Estimates, from a fitted model

Columns: ML-estimated Debye temperature [K]; ML-estimated thermal conductivity [W m⁻¹ K⁻¹]; ML-estimated Young's modulus [GPa]
Al2Ni3C3 | 493, 23.3, 189
ZnFeKF6 | 357, 2.49, 65
Mn2MgP2 | 389, 4.23, 110
AgVO2 | 361, 7.4, 139
Ba2Sb2Sr | 164, 1.36, 36.3
Pt3Sn5Ti2 | 252, 3.75, 128
Sc7SiC3 | 553, 4.33, 174
LuNdP | 257, 9.8, 106
LaMgGe | 298, 5.2, 101
Pr2Ga6Mn | 309, 16.1, 121
Ta3AsSe6 | 238, 1.66, 106
TmIn3Ru | 236, 18.6, 118
Mn3Re7 | 385, 22.4, 368
SrCu2As1.64Sb0.36 | 227, 12.3, 68
InK3Sb2 (space group P21/c) | 167, 1.00, 23.2
InB2 | 437, 66, 174
Ca3Mo2Si3O12 | 637, 4.98, 193
CoGa2Sc | 378, 18.0, 152
Ti3Pt7 | 319, 17.8, 279
LiSi2Ag2 | 313, 51, 89
Ru4Be3SrO12 | 540, 3.66, 214
Mo2CeSi2N | 419, 7.6, 248
SbI5 | 98.6, 0.486, 13.3
Ni4LaGe | 319, 14.0, 132